YCdBa2Te4 (P2/m) by ML-r2SCAN+rVV10 → lowest-energy plasmon 1.7 eV
Co2Fe3As4 (P4_2/m) by ML-r²SCAN → theoretical density 7.25 g/cm^3
RhRuZnO4 (Imma), calculated at 300 K by ML-r2SCAN+U → heat-capacity-weighted anharmonic phonon linewidth as a percentage of frequency 0.75
C14H12BrPO4 (C2) by ML-r2SCAN+rVV10 → theoretical density 1.74 g/cm^3